Surrogate-model predictions

We ran surrogate r2SCAN+rVV10 on the YGe(001) (Cmcm)/NdHg(110) (Pm-3m) interface and found that its work of separation is 1.8 J/m².
When the Sr-terminated SrVO3(001) (cubic perovskite structure)–TiN(001) interface is calculated with surrogate r2SCAN+rVV10 (remark: this method has passed no lab check, and failed one on pairs that react), the work of separation is 0.9 J/m².
We ran surrogate r2SCAN+rVV10 on the CuInS2(110) (I-42d)/ThO2(110) (Fm-3m) interface and found that its work of separation is 1.3 J/m².
When the Fe3C(110) (Pnma)/ZrRu(111) (Pm-3m) interface is calculated with surrogate r2SCAN+rVV10, the work of separation is 4.5 J/m².
We ran surrogate r2SCAN+rVV10 on the CrO2(100) (P42/mnm)/NbGa3(001) (I4/mmm) interface and found that its work of separation is 2 J/m².
When the ZrO2(100) (P42/nmc)/KF(100) (Fm-3m) interface is calculated with surrogate r2SCAN+rVV10, the work of separation is 0.7 J/m².
When the C(0001) (P63/mmc)/CoSn2(101) (I4/mcm) interface is calculated with surrogate r2SCAN+rVV10, the work of separation is 0.2 J/m².
When Pm-3n Nb3Te(111) on P-3m1 CaI2(0001) is calculated with surrogate r2SCAN+rVV10 (remark: this method failed a lab check: work of separation), the work of separation is 0.6 J/m².
We ran surrogate r2SCAN+rVV10 on the CoB(001) (Pnma)/KCl(100) (Fm-3m) interface (remark: this method failed a lab check: work of separation) and found that its work of separation is 0.5 J/m².
When P63/mmc Zr2InN(0001) on Ibam SiS2(010) is calculated with surrogate r2SCAN+rVV10 (remark: this method failed a lab check: work of separation), the work of separation is 2.3 J/m².
When P2/c Lu2WO6(100) on R-3c InF3(01-12) is calculated with surrogate r2SCAN+rVV10, the work of separation is 1.8 J/m².
We ran surrogate r2SCAN+rVV10 on the Nb3Si2(100) (P4/mbm)/Mo(100) (Im-3m) interface and found that its work of separation is 5 J/m².
When F-43m AlAs(110) on R-3m KHoS2(0001) is calculated with surrogate r2SCAN+rVV10, the work of separation is 0.2 J/m².
When the Ti-terminated Ti2GaC(0001) (211 MAX structure)–Sc(0001) interface is calculated with surrogate r2SCAN+rVV10 (remark: this method has passed no lab check, and failed one on pairs that react), the work of separation is 3.2 J/m².
When the ReB2(10−10) (rhenium diboride structure)–Li(110) interface is calculated with surrogate r2SCAN+rVV10 (remark: this method has passed no lab check, and failed one on pairs that react), the work of separation is 3 J/m².
When Fm-3m VH2(110) on Cmcm ScSi(010) is calculated with surrogate r2SCAN+rVV10, the work of separation is 3.1 J/m².